Output of a DFT surrogate for materials that may not exist (not simulated directly):

[ML-r²SCAN] Zn3Pd2Sc4 (space group C2/m): smallest principal plasma frequency = 2.67 eV
[ML-HSE06] Zn2CuAgCl8 (space group Cmmm): predicted direct gap Eg^dir = 1.08 eV
[ML-HSEsol] SrTiB2O6 (space group P2_1): crystal density = 3.71 g cm⁻³
[ML-r²SCAN + SOC] K6Mg2As3Au3Se14 (space group Cmcm): r2SCAN+SOC band gap = 1.39 eV